# Approximate values from a learned model for real and hypothetical materials

Cd3TeS2(010) slab (Cc, no. 9) by ML-DFT-r2SCAN → ionisation energy 5.9 eV
Ba2FeTaO6 (Fm-3m) by ML-DFT-HSE06 → electronic part of the relative permittivity (εel) 4.9
Ti3Sn in contact with amorphous ZrO2, interfacial oxygen 4.5 nm⁻² by ML-DFT-r2SCAN (remark: a learned potential made the glass) → work of separation W_sep without relaxation 3.6 J m⁻²
LaTiBi2 (C2/c, no. 15) by ML-r2SCAN+rVV10 → formation enthalpy -0.7 eV/atom
La3In on Ga2AsSb(110) by ML-DFT-r2SCAN → interface energy -2.1 J m⁻²
Ca2Y3Al3Co6Si12 (R-3m, no. 166) by ML-DFT-r2SCAN → rigidity modulus 80 GPa
Sc10RuCu3 (P6_3/mmc, no. 194) by ML-DFT-r2SCAN → predicted electronic band gap 0.0 eV
Ag3(NTe3)2(N3) (Cmc21), Ag migration by the vacancy mechanism, charge: 1, path: the easiest by ML-r2SCAN on a learned potential's paths → migration energy barrier 0.3 eV